ML estimates for possibly hypothetical materials (not calculations)

Q: What does ML-r²SCAN give for a neutral Al vacancy (V(Al)) in MnFe3Al [P2_1/c]?
A: The change of the net moment by a vacancy is 1.29 μB.

Task: estimate the ML-r²SCAN result for a neutral O vacancy (V(O)) in CsKMo3O10 [Pnma].
Answer: change of the net moment by a vacancy 0.01 μB

Task: estimate the ML-r²SCAN result for a neutral O vacancy (V(O)) in CaC4(PO4)6 [C2].
Answer: change of the net moment by a vacancy 0.01 μB

Task: estimate the ML-r²SCAN result for a neutral Se vacancy (V(Se)) in HfSnSe3 [Pnma].
Answer: change of the net moment by a vacancy 0.00 μB

Q: What does ML-r²SCAN give for a neutral Tm vacancy (V(Tm)) in Tm2Hf3Cu [P4/mmm] (remark: 4f moments left out)?
A: The change of the net moment by a vacancy is 0.01 μB.

Q: What does ML-r²SCAN+U give for a neutral O vacancy (V(O)) in NaZrSi2O6 [P2_1/c]?
A: The change of the net moment by a vacancy is 0.01 μB.

Task: estimate the ML-r²SCAN result for a neutral O vacancy in Na2CdTiO4 [I-42m].
Answer: change of the net moment by a vacancy 0.00 μB

Task: estimate the ML-r²SCAN result for a neutral Pt vacancy (V(Pt)) in Ti2Pt [P4/mmm].
Answer: change of the net moment by a vacancy 0.01 μB

Task: estimate the ML-r²SCAN result for a neutral Au vacancy (V(Au)) in NdAg2Au [Fm-3m] (remark: 4f moments left out).
Answer: change of the net moment by a vacancy 0.00 μB

Q: What does ML-r²SCAN give for a neutral N vacancy (V(N)) in Zr3N4 [I-43d]?
A: The change of the net moment by a vacancy is 0.00 μB.

Q: What does ML-r²SCAN give for a neutral N vacancy (V(N)) in BaHfN2 [R-3m]?
A: The change of the net moment by a vacancy is 0.00 μB.

Q: What does ML-r²SCAN+rVV10 give for a neutral O vacancy in ScAlO3 [P63/mmc]?
A: The change of the net moment by a vacancy is 0.00 μB.

Task: estimate the ML-r²SCAN+rVV10 result for a neutral Sn vacancy (V(Sn)) in K2Ni2Sn [C2/c].
Answer: change of the net moment by a vacancy 0.01 μB

Q: What does ML-r²SCAN give for a neutral Mo vacancy (V(Mo)) in ZrMo4Rh7 [R3m]?
A: The change of the net moment by a vacancy is 0.00 μB.

Task: estimate the ML-r²SCAN result for a neutral Ba vacancy (V(Ba)) in BaAg2 [P6_3/mmc].
Answer: change of the net moment by a vacancy 0.00 μB

Q: What does ML-r²SCAN give for a neutral N vacancy (V(N)) in Ba9Sn3N2 [P-3m1]?
A: The change of the net moment by a vacancy is 0.00 μB.